Estimates, from a fitted model

Columns: ML-estimated E_g [eV]; ML-estimated melting point [K]; ML-estimated Debye temperature [K]
CsTmSe₂ 3.10, 1716, 200
Te₁.₅Au₂O₁.₅ 0.77, 867, 140
Al₀.₀₆Ga₁.₉₄S₃ 3.07, 1349, 310
ZnYbPO 1.71, 1786, 320
Ca₃.₃₆Sm₀.₆₄Bi₃ 0.24, 1638, 190
Dy₂Ti₁.₈₅Ge₀.₁₅O₇ 3.65, 2036, 520
LiV₂I₃O₁₃ 2.38, 772, 310
LaAgSe2 1.74, 1535, 210
ScSiTe₃ 0.86, 1237, 190
TlIn₀.₉Fe₀.₁O₂ 2.37, 1236, 240
Eu₂Cu₂O₅ 2.06, 1700, 350
ZnS₀.₇₅O₀.₂₅ 3.05, 1727, 350
EuY₂S₄ 1.89, 1872, 300
Ho₇S₅I₁₁ 3.51, 1355, 140
Sm₃MoO₆Cl₃ 3.10, 1582, 340
Al₄SiSe₄ 2.39, 1316, 300
La₀.₉₂Ce₀.₀₈P₃O₉ 7.77, 1217, 410
ErPSe0.2S3.8 2.78, 1242, 260
BaZn2N2 1.42, 1507, 360
GdBSb1.96Fe0.04O8 3.28, 1558, 410
CaCuSO 1.59, 1319, 330
Zn₂Cd(GdO₂)₆ 4.39, 2048, 360
K₁.₉₂H₀.₀₈Si₆SnO₁₅ 6.32, 1601, 550
Mn₀.₄PSe₃Zn₀.₆ 2.20, 976, 200